Approximate values from a learned model for real and hypothetical materials:

Calculations on tetragonal La2ScSb4 [P-4m2, no. 115] with ML-r²SCAN yield a formation enthalpy of -1.14 eV atom⁻¹.
Calculations on ScHfSi [P21] with ML-r²SCAN yield an incompressibility of 109 GPa.
Calculations on a (100)-oriented orthorhombic Ta2Pd3S8 surface [Pbam, no. 55] (from the bulk band edges) with ML-HSE yield an E_vac − E_VBM of 6.02 eV.
Calculations on MgAl2O4(001) (spinel structure) covered by W(110) with ML-r²SCAN+rVV10 with HSE06 band edges yield an n-type Schottky barrier of 3.08 eV.
With ML-r²SCAN, we obtain for a neutral Ge vacancy in Ge11S14 [Amm2] (Ge-rich) an E_f of 0.53 eV.
With ML-r²SCAN, without spin-orbit coupling, over all directions, we obtain for Pb16HgZr15O48 [P1] an electron effective mass of 3.4 m_e.
With ML-r²SCAN, we obtain for monoclinic RbSbO2 [C2/c, no. 15] a static ε_r of 9.2.
Calculations on monoclinic K2SrGe2Sb4 [C2/m, no. 12] with ML-r²SCAN+rVV10 yield an incompressibility of 23.7 GPa.
With ML-r²SCAN+rVV10, we obtain for monoclinic ZnSi2O5 [P21, no. 4] a lattice contribution to the thermal conductivity at 300 K (directional average, single isotope per element, r2SCAN + BTE) of 3.6 W/mK.
With ML-r²SCAN+rVV10, we obtain for monoclinic CuGa2(SeO3)4 [P21/c, no. 14] a m_h* of 19.4 m_e.
With ML-r²SCAN+rVV10, we obtain for dilute N at a substitutional site in hexagonal C (carbon) [P63/mmc, no. 194] a solution enthalpy referenced to the pure solute element of 1.02 eV.
Calculations on hexagonal BaAgAs [P63/m, no. 176] with ML-r²SCAN yield a formation enthalpy of -0.89 eV atom⁻¹.
With ML-r²SCAN+rVV10 with HSE06 band edges, we obtain for Pd(111) on GeO2(101) (rutile structure) an n-type Schottky barrier of 1.00 eV.
With ML-r²SCAN+rVV10, we obtain for triclinic C8H7VIN3 [P-1, no. 2] an electron effective mass of 10.5 m_e.
With ML-r²SCAN with HSE06 band edges, we obtain for the MgAg/InGaP2(001) metal-semiconductor junction (remark: this method failed a lab check) an n-type Schottky barrier of 0.74 eV.
Calculations on V_C migration in monoclinic SbH4C4N9 [Pm, no. 6] (ion charge: 3, path: the easiest) with ML-HSE06 on a learned potential's paths yield an activation energy for migration of 1.22 eV.